In7Ir9S24 in C2/m, (010) surface by ML-r2SCAN+rVV10 → ionisation energy 5.1 eV
rhombohedral ScGeTe<sub>3</sub> in R-3, #148, (0001) surface by ML-r2SCAN+rVV10 → ionisation energy 5.8 eV
cubic mercury hafnium selenide Hg<sub>2</sub>Hf<sub>3</sub>Se<sub>8</sub> in P2<sub>1</sub>3, #198, (100) surface by ML-r2SCAN+rVV10 → ionisation energy 5.9 eV
Be4CrO7 in P63mc, (21-30) surface by ML-r²SCAN → ionisation energy 7.2 eV
LaAgZnAs2 in P2/m, (10-3) surface by ML-r2SCAN+rVV10 → ionisation energy 4.2 eV
CaAs2Se4 in P21/c, (100) surface by ML-r2SCAN+rVV10 → ionisation energy 5.4 eV
monoclinic sodium magnesium indium sulfide NaMg<sub>2</sub>InS<sub>4</sub> in C2/m, #12, (001) surface by ML-r2SCAN+rVV10 → ionisation energy 3.9 eV
orthorhombic Ba<sub>2</sub>CdAsP in Cmc2<sub>1</sub>, #36, (130) surface by ML-r2SCAN+rVV10 → ionisation energy 3.1 eV